Compound  Symmetry  System  Functional  Remark  Result
ZrIrGa5  P4/mmm  (101) surface  ML-r2SCAN  -  work function Φ 4.00 eV
GaAs0.9375P0.0625/Al0.75Ga0.25As0.5Sb0.5 heterojunction (substrate: GaAs(001))  -  -  ML-HSE06 with spin–orbit coupling  this method failed a lab check  VBM of GaAs0.9375P0.0625 relative to Al0.75Ga0.25As0.5Sb0.5 -0.35 eV